These calculated values have been blurred a little, so none is exact

[approximate HSE06] ferroelectric orthorhombic hafnium(IV) oxide, yttrium substituting for hafnium: acceptor ionization energy (0/-) = 0 eV